Values estimated by a neural network for known or invented materials (not simulated directly).

With ML-DFT (r2SCAN), we obtain for tetragonal NiCd₂ZnTe₄ (P4̄m2) an optical dielectric constant calculated with r2SCAN of 9.6. With ML-HSE06, on the structure from r2SCAN, we obtain for tetragonal Sr₂ZrTi₃O₁₀ (P4̄m2) a HSE06 electronic dielectric constant of 4.62. With ML-r2SCANh, we obtain for triclinic Na₂YbP₂O₇ (P1̄) an optical permittivity ε_opt of 2.57. Calculations on SrTl2SiSe4 (I222) with ML-r2SCAN and r2SCAN+rVV10 yield an optical permittivity ε_opt of 7.12. With ML-r2SCAN+U and HSE06, we obtain for Ni2TeO4 (P4322) an optical permittivity ε_opt of 4.62. With ML-DFT (r2SCAN), we obtain for tetragonal PO(AsO₄) (P4/n) an optical dielectric constant calculated with r2SCAN of 3.14. Calculations on monoclinic Na₃CdBr₂Cl₃ (C2/m) with ML-DFT (r2SCAN) yield an optical dielectric constant calculated with r2SCAN of 2.83. With ML-r2SCAN and r2SCAN+rVV10, we obtain for trigonal Li₃Ta₂NbCu₆S₁₂ (P3₁) an optical permittivity ε_opt of 5.30. Calculations on triclinic YIn₂Ga₃Bi₂O₁₂ (P1) with ML-PBEsol+U yield an optical permittivity ε_opt of 5.45. With ML-DFT (r2SCAN), we obtain for monoclinic Y₆Hf₃Os₂Se₁₉ (Cc) an optical permittivity ε_opt of 10.9. Calculations on monoclinic KBaAsS₄ (P2₁/m) with ML-hybrid DFT (HSE06) yield an optical permittivity ε_opt of 3.98. Calculations on trigonal Sr(BF₄)₂ (P3̄m1) with ML-hybrid DFT (HSE06) yield an optical permittivity ε_opt of 1.86.